crystal  space group  case  theory  remark  result
calcium magnesium germanide CaMg<sub>2</sub>Ge<sub>3</sub>  P-3m1  -  ML-DFT-r2SCAN  -  ΔE<sub>f</sub> -0.3 eV atom⁻¹
Mg<sub>4</sub>Al<sub>4</sub>TeSe<sub>3</sub>S<sub>6</sub>  P-1  -  ML-r2SCAN and r2SCAN+rVV10  -  ε<sub>inf</sub> 4.8
WS2  P63/mmc  Br on S's site  an ML model of the study of a defect (r2SCAN+rVV10, against HSE06's band edges)  further charges may be stable  defect formation energy (DFE) with E<sub>F</sub> at the center of the band gap, under defect-favoring growth conditions 1.7 eV
Ba<sub>5</sub>BBr<sub>3</sub>F<sub>10</sub>  I4/mmm  -  ML-r2SCANh  -  ΔE<sub>f</sub> -3.7 eV atom⁻¹